rhombohedral Sr5MgNiW3S14O2 in R-3; ML-r2SCAN; E_form -1.60 eV/atom
(001) tetragonal CuCd2AsSe4 surface in I-42m, from the bulk band edges; ML-r2SCAN+rVV10; IP 4.94 eV
cubic scandium sesquioxide (Sc2O3) in Ia-3, C_i center; an ML model of the study of a defect (r2SCAN, against HSE06's band edges) (remark: further charges may be stable); E_form (mid-gap Fermi level, growth conditions favoring the defect) 4.75 eV
orthorhombic TiGe3N5 in Pnma, Ga_Ti center; ML-HSE06 (remark: further charges may be stable); (0/−) charge transition level above the VBM 0.89 eV
Ir(110) [Fm-3m] contact to MgS(100) [Fm-3m]; ML-r2SCAN+rVV10 with HSE06 band edges (remark: this method failed a lab check); barrier height ΦBn 1.31 eV
ZrN(100) contact to 1L PtS2; ML-r2SCAN+rVV10; rigid work of separation 2.12 J/m^2
(10-11) trigonal BaY2S6 surface in P-31m, from the bulk band edges; ML-HSE06; IP 6.05 eV
TaC/Ge(111) interface; ML-r2SCAN; interfacial energy 1.30 J/m^2
(100) orthorhombic La2Zn surface in Pnma; ML-r2SCAN; surface energy 0.91 J/m^2
rhombohedral La3InO6 in R3; ML-r2SCAN; static dielectric constant κ 18.6
PbTiO3/LaGaO3 on SrTiO3(001); an ML model of a dielectric-dependent hybrid with spin–orbit coupling (remark: this method failed a lab check); conduction band offset ΔEc (positive if lower in PbTiO3) 2.13 eV
hexagonal Al4GeSe2As in P-6m2; ML-r2SCAN; G 21.6 GPa